Surrogate-model predictions

- monoclinic hafnium oxide, Na<sub>Hf</sub>-P<sub>O</sub>: ML-HSE06 E<sub>bind</sub> for E<sub>F</sub> at midgap (positive = bound) 1.73 eV
- monoclinic zirconia (space group P2<sub>1</sub>/c, no. 14), Sc<sub>Zr</sub>-O<sub>i</sub>: ML-HSE06 (remark: shallow levels aren't counted) (−1/−3) thermodynamic transition level below the conduction band edge 2.53 eV
- α-Al2O3 (space group R-3c), Hf on Al's site next to Mo on Al's site: ML-predicted HSE06 (remark: shallow levels aren't counted) (+1/0) thermodynamic transition level above the valence band edge 5.29 eV
- gallium arsenide, Ga<sub>As</sub>-Y<sub>Ga</sub>: ML-estimated HSE06 (remark: shallow levels aren't counted) (0/−1) thermodynamic transition level above the valence band edge 0.61 eV
- monoclinic gallium oxide, Be<sub>Ga</sub>-K<sub>i</sub>: estimated HSE06 E<sub>bind</sub> for Fermi level at the host's own trapped hole's level (positive = bound) 0.23 eV
- α-quartz silica (space group P3<sub>2</sub>21, no. 154), interstitial vanadium diffusion, q=+1: estimated r²SCAN migration barrier 0.71 eV
- 3C-silicon carbide, V<sub>Si</sub>-Cl<sub>i</sub>: surrogate HSE06 E<sub>bind</sub> for neutral pair from neutral constituents (positive = bound) 4.74 eV
- rhombohedral perovskite lanthanum aluminate, S<sub>O</sub>-Si<sub>Al</sub>: surrogate HSE06 E<sub>bind</sub> for S<sub>O</sub><sup>+6</sup> + Si<sub>Al</sub><sup>+1</sup> -> (S<sub>O</sub>–Si<sub>Al</sub>)<sup>+7</sup> (positive = bound) -0.79 eV
- hexagonal boron nitride, Ta<sub>B</sub>-V<sub>N</sub>: ML-predicted HSE06 E<sub>bind</sub> for Ta<sub>B</sub><sup>-1</sup> + V<sub>N</sub><sup>-1</sup> -> (Ta<sub>B</sub>–V<sub>N</sub>)<sup>-2</sup> (positive = bound) 4.29 eV
- disilicon dinitride oxide (space group Cmc2<sub>1</sub>, no. 36), Mg<sub>Si</sub>-Se<sub>N</sub>: ML-predicted HSE06 (remark: shallow levels aren't counted) (−1/−3) thermodynamic transition level below the conduction band edge 0.37 eV
- ZnO (space group P63mc), Ti migration by the interstitial mechanism, wurtzite, charge +3: ML-r²SCAN migration barrier 1.24 eV
- germanium, Ni<sub>i</sub> migration, q=+1: estimated r²SCAN migration barrier 0.14 eV
- c-indium oxide, Mo<sub>In</sub>-Be<sub>i</sub>: ML-HSE06 E<sub>bind</sub> for Mo<sub>In</sub><sup>+1</sup> + Be<sub>i</sub><sup>+2</sup> -> (Mo<sub>In</sub>–Be<sub>i</sub>)<sup>+3</sup> (positive = bound) -0.71 eV
- ZnSe (space group F-43m), P migration by the interstitial mechanism, zinc-blende, charge -1: ML-predicted HSE06 migration barrier 0.87 eV
- rutile SnO2 (space group P42/mnm), C on O's site next to Ni on Sn's site: surrogate HSE06 E<sub>bind</sub> for neutral pair from neutral constituents (positive = bound) 5.47 eV
- fluorite ceria, Li<sub>Ce</sub>-K<sub>i</sub>: estimated HSE06 (remark: shallow levels aren't counted) (+1/0) thermodynamic transition level above the valence band edge 0.89 eV
- rutile germanium dioxide (space group P4<sub>2</sub>/mnm, no. 136), Nb<sub>Ge</sub>-H<sub>i</sub>: ML-HSE06 (remark: shallow levels aren't counted) (+2/0) thermodynamic transition level above the valence band edge 3.55 eV
- HfZrO4 (space group Pc), interstitial H next to interstitial Li, an ordered alloy: ML-estimated HSE06 (remark: shallow levels aren't counted) (+2/0) thermodynamic transition level above the valence band edge 3.76 eV
- IGZO (space group P2/m, no. 10), Ge<sub>Zn</sub>-Sc<sub>Zn</sub>, an ordered alloy: ML-estimated HSE06 (remark: shallow levels aren't counted) (+3/+1) thermodynamic transition level above the valence band edge 2.98 eV
- aluminum nitride, C<sub>N</sub>-Ni<sub>i</sub>: ML-estimated HSE06 (remark: shallow levels aren't counted) (+1/0) thermodynamic transition level above the valence band edge 2.08 eV
- gallium antimonide, Y<sub>Ga</sub>-Ga<sub>i</sub>: surrogate HSE06 E<sub>bind</sub> for Y<sub>Ga</sub><sup>0</sup> + Ga<sub>i</sub><sup>+1</sup> -> (Y<sub>Ga</sub>–Ga<sub>i</sub>)<sup>+1</sup> (positive = bound) 0.26 eV
- C (space group Fd-3m), Se migration by the vacancy mechanism, diamond-cubic, on C's site, paired with a vacancy of C, charge +2: ML-HSE06 migration barrier 9.58 eV
- hexagonal La2O3 (space group P-3m1), N on O's site next to interstitial Na: ML-estimated HSE06 E<sub>bind</sub> for N<sub>O</sub><sup>+2</sup> + Na<sub>i</sub><sup>+1</sup> -> (N<sub>O</sub>–Na<sub>i</sub>)<sup>+3</sup> (positive = bound) -0.2 eV
- silicon, Be<sub>i</sub> migration, q=0: estimated HSE06 migration barrier 0.65 eV